1. monoclinic Gd2VO5 (Cm), (010) slab: ML-r²SCAN+U+rVV10 VBM depth below vacuum 3.88 eV
2. tetragonal Cu2HgSiTe4 (I-42m), yttrium replacing mercury: ML-DFT-HSE06 (remark: further charges may be stable) (+1/0) level relative to the valence band maximum 0.82 eV
3. tellurium in copper at 500 K: ML-DFT-r2SCAN ΔG_seg at grain boundaries -0.96 eV
4. interface between PtSi and diamond(111): ML-r²SCAN with HSE06 band edges (remark: this method failed a lab check) electron injection barrier 4.52 eV
5. monoclinic NaLiBaGa2O2N2 (P2/m), iridium replacing gallium: ML-DFT-HSE06 (remark: further charges may be stable) acceptor ionization energy (0/-1) 2.55 eV
6. trigonal ytterbium dibromide (YbBr2) (P-3m1): ML-r²SCAN+rVV10 G-modulus 9.2 GPa
7. orthorhombic magnesium silicon nitride (MgSiN2) (Pna2_1), Mg/Si site exchange, charge: 0: ML-DFT-r2SCAN antisite pair formation energy (nearby sites) 3.14 eV
8. tetragonal MnSnP2 (I-42d), (101) slab: an ML model of the study of adsorption in HSE06 (starting from r²SCAN's structures) HSE06 ΔE_ads(S) -0.61 eV
9. monoclinic K3RbZn16P12 (P2_1/c), at T = 300 K: ML-DFT-r2SCAN lattice thermal conductivity without isotope scattering 1.27 W m-1 K-1
10. trigonal Al2VSe2S2 (P-3m1), sulfur vacancy defect: ML-DFT-HSE06 (remark: further charges may be stable) (+1/0) level relative to the valence band maximum 0.47 eV
11. LaCu4Al (Cmmm), (201) surface: ML-DFT-r2SCAN work function 3.52 eV
12. monolayer PtS2 on Pd(100): ML-r²SCAN+rVV10 with HSE06 band edges (remark: this method failed a lab check) electron injection barrier 1.23 eV
13. Lu(10-10)/YNiSb(110) interface: ML-r²SCAN+rVV10 with HSE06 band edges (remark: this method failed a lab check) electron injection barrier 0.17 eV
14. Ag2Al2TeS3 (C2), Ga on Al's site: ML-DFT-HSE06 (remark: further charges may be stable) (+1/0) level relative to the valence band maximum 0.01 eV
15. monolayer WSe2 on TiSe2: ML-r²SCAN+rVV10 work of adhesion W_adh for rigid separation 0.29 J m⁻²
16. tetragonal Zr4Ta2N (I4_1/amd), (001) slab: ML-RPBE RPBE-calculated nitrogen adsorption energy ΔE_N* -2.66 eV
17. Na4SiS4 (P-421c), Si vacancy, in the growth that favours it most: ML-r²SCAN with HSE06 band edges (remark: further charges may be stable) midgap formation energy 1.78 eV
18. Ca27Tl6Te16Se13S7 (F-43m): ML-r²SCAN+rVV10 estimated E_gap 0.83 eV
19. NaTa0.25Nb0.75O3/KNbO3 on Sr0.5Pb0.5TiO3(001): an ML model of a dielectric-dependent hybrid+SOC (remark: this method failed a lab check) conduction-band edge of KNbO3 above that of NaTa0.25Nb0.75O3 -0.47 eV
20. TbSc4 (Imma), (105) surface: ML-DFT-r2SCAN work function 3.38 eV
21. MnSnO2 (R-3m): ML-DFT-r2SCAN estimated E_gap 0.00 eV
22. monoclinic BaTaNbO6 (P2_1/m): ML-DFT-HSE06 estimated E_gap 4.94 eV
23. Ag2HgGeTe2S2 (C2), N on S's site: ML-DD-RSH-CAM (remark: further charges may be stable) (+1/0) level relative to the valence band maximum 0.07 eV
24. Al4In2Mo3O18 (C2/m): ML-DFT-HSE06 optical permittivity ε_opt 3.51